The following values are all machine-learning estimates of the named functional's results, rather than calculations or measurements. Some random noise has been added.

Estimated HSE06 puts the pairing energy (neutral defects, energy released on pairing) for Cr$_\text{i}$-O$_\text{Si}$ in zinc blende Si$_{0.5}$Ge$_{0.5}$ (long-range-ordered alloy) at 2.3 eV.
If estimated HSE06 is used for a substitutional C impurity at the Te site paired with an interstitial Ni atom in zinc telluride (ZnTe), the resulting binding energy (positive if they attract) (between neutral defects) is about 2.3 eV.
We report the estimated HSE06 total cluster binding energy for the vacancy-dopant cluster SiBeV in diamond-cubic germanium (Fd-3m) (remark: all defects neutral) as 0.5 eV.
The estimated HSE06 data give the binding energy (positive if they attract) (between neutral defects) for a Li–N defect pair (Li_Si–N_i) in Si as 2.5 eV.
